Machine-learning estimates for known or invented materials.

| compound | space group | case | method | remark | result |
|---|---|---|---|---|---|
| Zn5TeS4 | I-4 | (312) surface | ML-r²SCAN | - | surface energy 0.50 J/m² |
| Ca6Cu2O | Fm-3m | O_{i} diffusion, path: the easiest | ML-r2SCAN on a learned potential's paths | - | migration barrier 1.21 eV |
| Y2Si3O9 | P63/m | vacant O site (Va_{O}) | ML-DD-RSH-CAM | further charges may be stable | transition level above valence band (0/-1) 8.48 eV |
| MgIn2SnN4 | Pmn21 | temperature: 300 | ML-r2SCAN+rVV10 | - | mean lattice thermal conductivity with one isotope of each element at 300 K by the Boltzmann equation in r2SCAN 52 W/(m K) |
| Ni15Si4 | I-43d | - | ML-r²SCAN | - | shear modulus 76 GPa |
| Ba0.5Ca0.5SnO3–SrZrO3 heterointerface on a (001) Ba0.5Pb0.5Zr0.5Ge0.5O3 substrate | - | - | an ML model of a dielectric-dependent hybrid+SOC | this method failed a lab check | hole barrier from the first layer into the second -0.25 eV |
| AlSiTcGe (01-18) | R3 | from the bulk band edges | ML-r²SCAN | - | ionization potential 4.61 eV |
| C6H8Cl2CuN2 | C2/m | - | ML-r2SCAN+rVV10 | - | mean electron mass 21.6 electron masses |
| R-3c Al2O3(01-12) on Fdd2 Ag2O3(010) | - | - | ML-r2SCAN+rVV10 | this method failed a lab check | work of separation 1.98 J/m² |
| Cd2SnGeP4 | I-4 | - | ML-r²SCAN | - | electronic permittivity by r2SCAN 10.7 |
| LiYUSe4 | Imma | - | ML-r2SCAN and r2SCAN+rVV10 | - | static permittivity 12.8 |
| monolayer GaTe/AuIn2(111) | - | - | ML-r2SCAN+rVV10 with HSE06 band edges | this method failed a lab check | electron barrier 0.59 eV |
| non-crystalline TiO2-Nb2O5-La2O3 (21.6 mol% Nb2O5 and 9.2 mol% La2O3, balance TiO2) | - | - | ML-r2SCAN+rVV10 | a learned potential made the glass | formation energy -3.23 eV/atom |
| NbTa13C7 (0001) | P3 | - | ML-r²SCAN | - | surface energy 3.10 J/m² |
| amorphous Si98Mg2 oxide | - | - | an ML model of a learned potential | - | density 2.18 g/cm³ |
| Y5Ge6 | Cmcm | - | ML-r²SCAN | - | resistivity at 300 K 68 μΩ cm |